Output of a DFT surrogate.

Sr₅Mg₅Ni₆O₁₆ in R3̄m, rhombohedral by ML-r2SCAN -> enthalpy of formation -2.2 eV/atom
BaSr₅Zr₆(GaO₃)₁₂ in C2, monoclinic by ML-r2SCAN -> enthalpy of formation -2.8 eV/atom
LaRuGe in Pnma, orthorhombic by ML-r2SCAN -> enthalpy of formation -0.7 eV/atom
LaSc₂B₈Mo₃P₄ in Cm, monoclinic by ML-r2SCAN -> enthalpy of formation -0.8 eV/atom
TmAl₅SiO₁₁ in P3̄m1, trigonal by ML-r2SCAN+rVV10 -> enthalpy of formation -3.4 eV/atom
Sr4Ca2La5Y10Sb3 in P4/mmm by ML-r2SCAN -> enthalpy of formation -0.3 eV/atom
La₄Mg₂SiGeN₈ in R3m, rhombohedral by ML-r2SCAN+rVV10 -> enthalpy of formation -1.3 eV/atom
La₈Zr₅Ga₂BiSb₃ in Cmcm, orthorhombic by ML-r2SCAN -> enthalpy of formation -0.8 eV/atom
LiSc₂Co₉Sb₃Pd₃ in P6₃mc, hexagonal by ML-r2SCAN+rVV10 -> enthalpy of formation -0.2 eV/atom
RbTi₂Cl₉ in P6₃/m, hexagonal by ML-r2SCAN+U+rVV10 -> enthalpy of formation -1.9 eV/atom
MgRh₂VO₆ in C2/c, monoclinic by ML-r2SCAN+U -> enthalpy of formation -1.8 eV/atom
ZnFe₂Sb₂F₁₃ in R3, rhombohedral by ML-r2SCAN+U -> enthalpy of formation -2.5 eV/atom
Na₃MnCr₃Te₈ in P1̄, triclinic by ML-r2SCAN -> enthalpy of formation -0.7 eV/atom
NbNiRh in Ima2, orthorhombic by ML-r2SCAN -> enthalpy of formation -0.4 eV/atom
Sr₈Ag₄Bi₃As₉ in P4̄2m, tetragonal by ML-r2SCAN+rVV10 -> enthalpy of formation -0.9 eV/atom
CsKMn2F8 in P4/n by ML-r2SCAN+U -> enthalpy of formation -3.0 eV/atom